# Surrogate-model predictions for materials that may not exist (not simulated directly)

[ML-r²SCAN] HfSiO4 with a Co3Pt metal gate, with 7 O/nm² at the interface (remark: a learned potential made the glass; this method failed a lab check): gate electrode EWF = 5.83 eV
[ML-r2SCAN+U] TaTe2O6 (C2/m): hole mass = 1.93 mₑ